According to ML-DFT-HSE06, Be2RaTeO6 [R-3] has a static dielectric constant of 9.8.

At the ML-r²SCAN with HSE06 band edges level, fluorine on the oxygen site in sinoite (Si2ON2) (remark: further charges may be stable) shows a transition level above valence band (+1/0) of 3.81 eV.

At the ML-r²SCAN+rVV10 level, amorphous Ge21S38Te41 (remark: a learned potential made the glass) shows a Young's modulus of 17.4 GPa.

At the ML-r²SCAN+rVV10 level, Li3Ga3Ge2Si [P-4m2] shows a shear modulus of 54 GPa.

According to ML-DFT-r2SCAN, SrGeN2 [Pbca] (temperature: 300) has a mean lattice thermal conductivity with one isotope of each element at 300 K by the Boltzmann equation in r2SCAN of 2.13 W/(m K).

At the ML-DFT-r2SCAN level, the (011) facet of Co10C9 [C2/m] shows a work function of 4.85 eV.

At the ML-r²SCAN with HSE06's shift level, amorphous Si81Ca19 oxynitride with 18% N (remark: a learned potential made the glass; this method failed a lab check) shows an estimated Tauc gap of 5.84 eV.

According to ML-DFT-r2SCAN, the (021) facet of Fe5Pt3 [Cmmm] has a surface energy of 2.17 J/m².